Estimates for ideal, clean interfaces

Q: What does surrogate r2SCAN+rVV10 give for P63/mmc Ta4AlC3(0001) on P4/mmm FePd(001)?
A: The work of separation per unit area is 5 J/m².

Task: estimate the surrogate r2SCAN+rVV10 result for zircon-structured ScPO4(100) with a Pt(001) overlayer (remark: this method failed a lab check: a work of adhesion's change between two substrates).
Answer: interface separation energy 0.8 J/m²